Predictions of a model fitted to DFT.

[ML-r2SCAN] Zr2RhIr [Amm2]: Fermi-level DOS including spin-orbit effects = 0.62 per eV per atom